Rough figures, taken from calculations and perturbed at random

4H-SiC in P63mc, defect pair of a nitrogen interstitial defect and phosphorus replacing silicon | approximate HSE | ε(0/1+) − Ev 0.65 eV
quartz (SiO2) in P3221, defect pair of a fluorine interstitial defect and carbon replacing silicon | approximate HSE (remark: C_Si–F_i(0) can rearrange into a lower defect; C_Si–F_i can rearrange into a lower defect) | ε(2-/0) − Ev 5.88 eV
o-HfO2 in Pca21, aluminum replacing hafnium | approximate HSE (remark: the host may rearrange around Al_Hf(+1)) | ε(0/1+) − Ev 0.29 eV
wurtzite AlN in P63mc, defect pair of a vacancy on the nitrogen sublattice and hafnium replacing aluminum | approximate HSE | ε(0/1+) − Ev 3.15 eV
wurtzite ZnO, defect pair of nitrogen replacing oxygen and silver replacing zinc | approximate HSE | ε(0/2+) − Ev 1.23 eV
monoclinic Ga2O3, defect pair of magnesium replacing gallium and magnesium replacing gallium | approximate HSE | ε(0/1+) − Ev 0.24 eV
zinc-blende GaAs in F-43m, defect pair of a vacancy on the arsenic sublattice and carbon replacing arsenic | approximate HSE | ε(2-/0) − Ev 0.71 eV
hafnon (HfSiO4), vacancy on the silicon sublattice | approximate HSE (remark: v_Si(-4) may not be converged; v_Si can rearrange into a lower defect) | ε(4-/1-) − Ev 3.53 eV
ordered Hf0.5Zr0.5O2 in Pc, defect pair of magnesium replacing hafnium and aluminum replacing hafnium, an ordered alloy | approximate HSE (remark: the host may rearrange around Al_Hf–Mg_Hf(0); the host may rearrange around Al_Hf–Mg_Hf(-1)) | ε(1-/0) − Ev 1.13 eV
2H-WSe2, defect pair of a vacancy on the tungsten sublattice and nitrogen replacing selenium | approximate HSE | ε(3-/2-) − Ev 1.03 eV
monoclinic ZrO2, defect pair of germanium replacing zirconium and germanium replacing zirconium | approximate HSE | ε(0/1+) − Ev 0.99 eV
h-BN in P63/mmc, Be on B's site next to C on N's site | approximate HSE | ε(2-/1-) − Ev 3.05 eV
θ-Al2O3, defect pair of a vacancy on the oxygen sublattice and nitrogen replacing oxygen | approximate HSE | ε(1-/1+) − Ev 3.94 eV
bixbyite In2O3 in Ia-3, defect pair of nitrogen replacing oxygen and gallium replacing indium | approximate HSE | ε(0/1+) − Ev 1.69 eV
C-type Y2O3, defect pair of zirconium replacing yttrium and germanium replacing yttrium | approximate HSE | ε(2-/1-) − Ev 4.62 eV
CaF2 in Fm-3m, La on Ca's site next to interstitial F | approximate HSE | ε(0/1+) − Ev 1.06 eV
anatase TiO2, defect pair of a vacancy on the oxygen sublattice and yttrium replacing titanium | approximate HSE (remark: Y_Ti–v_O(+1) is lower with its parts further apart) | ε(1+/2+) − Ev 0.33 eV
2H-MoS2, defect pair of a vacancy on the sulfur sublattice and titanium replacing molybdenum | approximate HSE | ε(1-/0) − Ev 0.02 eV
β-Si3N4 in P63/m, Mg on Si's site next to interstitial O | approximate HSE (remark: Mg_Si–O_i(+1) can rearrange into a lower defect; Mg_Si–O_i(0) can rearrange into a lower defect; Mg_Si–O_i can rearrange into a lower defect) | ε(0/1+) − Ev -0.06 eV
diamond cubic Si in Fd-3m, Au on Si's site next to Se on Si's site | approximate HSE | ε(1+/2+) − Ev 0.44 eV
diamond-cubic Ge in Fd-3m, defect pair of a single vacancy and indium on a lattice site | approximate HSE | ε(2-/1-) − Ev -0.2 eV
tetragonal SrTiO3 in I4/mcm, defect pair of a vacancy on the strontium sublattice and aluminum replacing titanium | approximate HSE (remark: sensitive to the host's soft mode; the perfect host can distort, which the reference lacks; the host may rearrange around Al_Ti–v_Sr(0)) | ε(3-/0) − Ev 0.85 eV
zinc-blende AlAs in F-43m, Be on Al's site next to interstitial H | approximate HSE (remark: Be_Al–H_i(-2) is lower with its parts further apart) | ε(2-/0) − Ev 2.12 eV
wurtzite BeO in P63mc, defect pair of lithium replacing beryllium and boron replacing beryllium | approximate HSE | ε(2-/0) − Ev 8.22 eV
zinc-blende ZnSe, defect pair of a vacancy on the zinc sublattice and lithium replacing zinc | approximate HSE (remark: Li_Zn–v_Zn can rearrange into a lower defect) | ε(3-/2-) − Ev 1.35 eV